CdS<sub>0.25</sub>Se<sub>0.375</sub>Te<sub>0.375</sub>/ZnTe heterojunction on AlSb(110) | ML-HSE06 with spin–orbit coupling (remark: this method failed a lab check) | electron barrier from the first layer into the second: 1.11 eV
Si0.125Ge0.875/Sn on Si0.375Ge0.625(110) | ML-HSE06 with spin–orbit coupling (remark: this method failed a lab check) | electron barrier from the first layer into the second: -0.30 eV
In0.3125Al0.25Ga0.4375As/InP on InP(001) | ML-HSE06 with spin–orbit coupling (remark: this method failed a lab check) | electron barrier from the first layer into the second: -0.02 eV
In<sub>0.375</sub>Ga<sub>0.625</sub>As<sub>0.375</sub>P<sub>0.625</sub>/Cd<sub>0.125</sub>Mg<sub>0.875</sub>S<sub>0.9375</sub>Se<sub>0.0625</sub> heterojunction on In<sub>0.25</sub>Al<sub>0.75</sub>As(001) | ML-HSE06 with spin–orbit coupling (remark: this method failed a lab check) | electron barrier from the first layer into the second: 0.53 eV
MgS<sub>0.75</sub>Se<sub>0.0625</sub>Te<sub>0.1875</sub>/In<sub>0.5625</sub>Ga<sub>0.4375</sub>As heterojunction on InP(001) | ML-HSE06 with spin–orbit coupling (remark: this method failed a lab check) | electron barrier from the first layer into the second: -1.18 eV
In<sub>0.5</sub>Al<sub>0.5</sub>P/In<sub>0.125</sub>Al<sub>0.3125</sub>Ga<sub>0.5625</sub>As<sub>0.75</sub>P<sub>0.25</sub> heterojunction on GaAs(001) | ML-HSE06 with spin–orbit coupling (remark: this method failed a lab check) | electron barrier from the first layer into the second: 0.16 eV
In<sub>0.3125</sub>Ga<sub>0.6875</sub>As/Al<sub>0.0625</sub>Ga<sub>0.9375</sub>P<sub>0.625</sub>Sb<sub>0.375</sub> heterojunction on GaAs(001) | ML-HSE06 with spin–orbit coupling (remark: this method failed a lab check) | electron barrier from the first layer into the second: 0.65 eV
Al<sub>0.625</sub>Ga<sub>0.375</sub>As/Al<sub>0.75</sub>Ga<sub>0.25</sub>As<sub>0.8125</sub>Sb<sub>0.1875</sub> heterojunction on GaAs(001) | ML-HSE06 with spin–orbit coupling (remark: this method failed a lab check) | electron barrier from the first layer into the second: -0.13 eV
Cd<sub>0.5625</sub>Mg<sub>0.4375</sub>Se<sub>0.6875</sub>Te<sub>0.3125</sub>/In<sub>0.125</sub>Ga<sub>0.875</sub>As<sub>0.8125</sub>P<sub>0.1875</sub> heterojunction on InP(001) | ML-HSE06 with spin–orbit coupling (remark: this method failed a lab check) | electron barrier from the first layer into the second: -0.29 eV
In<sub>0.1875</sub>Al<sub>0.8125</sub>As/AlAs<sub>0.25</sub>Sb<sub>0.75</sub> heterojunction on GaAs(001) | ML-HSE06 with spin–orbit coupling (remark: this method failed a lab check) | electron barrier from the first layer into the second: -0.16 eV
Hg<sub>0.125</sub>Zn<sub>0.875</sub>S<sub>0.5</sub>Te<sub>0.5</sub>/Cd<sub>0.25</sub>Mg<sub>0.75</sub>S heterojunction on AlAs(110) | ML-HSE06 with spin–orbit coupling (remark: this method failed a lab check) | electron barrier from the first layer into the second: 0.10 eV
In<sub>0.75</sub>Al<sub>0.1875</sub>Ga<sub>0.0625</sub>As<sub>0.75</sub>Sb<sub>0.25</sub>/GaAs heterojunction on GaAs<sub>0.875</sub>Sb<sub>0.125</sub>(001) | ML-HSE06 with spin–orbit coupling (remark: this method failed a lab check) | electron barrier from the first layer into the second: 0.20 eV
Hg0.3125Zn0.375Cd0.3125S/Si0.1875Ge0.8125 on GaAs(110) | ML-HSE06 with spin–orbit coupling (remark: this method failed a lab check) | electron barrier from the first layer into the second: 0.59 eV
In<sub>0.25</sub>Ga<sub>0.75</sub>N/Al<sub>0.4375</sub>Ga<sub>0.5625</sub>N heterojunction on AlN(0001) | ML-HSE06 with spin–orbit coupling (remark: this method failed a lab check) | electron barrier from the first layer into the second: 1.26 eV
In<sub>0.0625</sub>Ga<sub>0.9375</sub>N/Cd<sub>0.125</sub>Zn<sub>0.875</sub>O heterojunction on AlN(0001) | ML-HSE06 with spin–orbit coupling (remark: this method failed a lab check) | electron barrier from the first layer into the second: -0.54 eV
Zn<sub>0.6875</sub>Cd<sub>0.3125</sub>Se/Si heterojunction on Si<sub>0.34375</sub>Ge<sub>0.65625</sub>(001) | ML-HSE06 with spin–orbit coupling (remark: this method failed a lab check) | electron barrier from the first layer into the second: -0.33 eV
In<sub>0.5</sub>Ga<sub>0.5</sub>P/Al<sub>0.8125</sub>Ga<sub>0.1875</sub>As heterojunction on GaAs(001) | ML-HSE06 with spin–orbit coupling (remark: this method failed a lab check) | electron barrier from the first layer into the second: 0.05 eV
In<sub>0.375</sub>Ga<sub>0.625</sub>As<sub>0.6875</sub>Sb<sub>0.3125</sub>/Al<sub>0.5</sub>Ga<sub>0.5</sub>Sb heterojunction on InAs(001) | ML-HSE06 with spin–orbit coupling (remark: this method failed a lab check) | electron barrier from the first layer into the second: 1.06 eV
InSb/In<sub>0.75</sub>Al<sub>0.25</sub>As<sub>0.125</sub>Sb<sub>0.875</sub> heterojunction on InSb(110) | ML-HSE06 with spin–orbit coupling (remark: this method failed a lab check) | electron barrier from the first layer into the second: -0.02 eV
Al<sub>0.9375</sub>Ga<sub>0.0625</sub>Sb/In<sub>0.0625</sub>Al<sub>0.9375</sub>As heterojunction on InAs(001) | ML-HSE06 with spin–orbit coupling (remark: this method failed a lab check) | electron barrier from the first layer into the second: -0.55 eV
Cd0.75Mg0.25S/In0.25Al0.75As0.8125P0.1875 on Ge(001) | ML-HSE06 with spin–orbit coupling (remark: this method failed a lab check) | electron barrier from the first layer into the second: 0.66 eV
In<sub>0.5</sub>Ga<sub>0.5</sub>As<sub>0.6875</sub>Sb<sub>0.3125</sub>/Al<sub>0.75</sub>Ga<sub>0.25</sub>As<sub>0.1875</sub>Sb<sub>0.8125</sub> heterojunction on InAs(001) | ML-HSE06 with spin–orbit coupling (remark: this method failed a lab check) | electron barrier from the first layer into the second: 1.08 eV
In<sub>0.3125</sub>Ga<sub>0.6875</sub>As<sub>0.75</sub>Sb<sub>0.25</sub>/Al<sub>0.875</sub>Ga<sub>0.125</sub>As<sub>0.9375</sub>Sb<sub>0.0625</sub> heterojunction on GaSb(001) | ML-HSE06 with spin–orbit coupling (remark: this method failed a lab check) | electron barrier from the first layer into the second: 0.64 eV
Al<sub>0.25</sub>Ga<sub>0.75</sub>Sb/AlAs<sub>0.375</sub>Sb<sub>0.625</sub> heterojunction on GaSb(001) | ML-HSE06 with spin–orbit coupling (remark: this method failed a lab check) | electron barrier from the first layer into the second: -0.02 eV
GaAs0.5625Sb0.4375/Al0.375Ga0.625P on GaAs0.375P0.625(001) | ML-HSE06 with spin–orbit coupling (remark: this method failed a lab check) | electron barrier from the first layer into the second: -0.05 eV
Si<sub>0.34375</sub>Ge<sub>0.65625</sub>/Si<sub>0.78125</sub>Ge<sub>0.21875</sub> heterojunction on Si<sub>0.5</sub>Ge<sub>0.5</sub>(001) | ML-HSE06 with spin–orbit coupling (remark: this method failed a lab check) | electron barrier from the first layer into the second: -0.37 eV
In<sub>0.25</sub>Al<sub>0.75</sub>As/Al<sub>0.25</sub>Ga<sub>0.75</sub>As<sub>0.625</sub>Sb<sub>0.375</sub> heterojunction on GaAs(001) | ML-HSE06 with spin–orbit coupling (remark: this method failed a lab check) | electron barrier from the first layer into the second: 0.14 eV
InP/In<sub>0.3125</sub>Al<sub>0.6875</sub>As<sub>0.3125</sub>Sb<sub>0.6875</sub> heterojunction on InP(001) | ML-HSE06 with spin–orbit coupling (remark: this method failed a lab check) | electron barrier from the first layer into the second: 0.66 eV
Si<sub>0.53125</sub>Ge<sub>0.46875</sub>/Si<sub>0.84375</sub>Ge<sub>0.15625</sub> heterojunction on Si(001) | ML-HSE06 with spin–orbit coupling (remark: this method failed a lab check) | electron barrier from the first layer into the second: -0.11 eV
Al<sub>0.1875</sub>Ga<sub>0.8125</sub>P/GaAs<sub>0.375</sub>P<sub>0.625</sub> heterojunction on GaP(001) | ML-HSE06 with spin–orbit coupling (remark: this method failed a lab check) | electron barrier from the first layer into the second: 0.09 eV
ZnO/Al0.8125Ga0.1875N on ZnO(0001) | ML-HSE06 with spin–orbit coupling (remark: this method failed a lab check) | electron barrier from the first layer into the second: 1.32 eV
InAs<sub>0.3125</sub>P<sub>0.6875</sub>/GaAs<sub>0.625</sub>Sb<sub>0.375</sub> heterojunction on GaSb(110) | ML-HSE06 with spin–orbit coupling (remark: this method failed a lab check) | electron barrier from the first layer into the second: -0.04 eV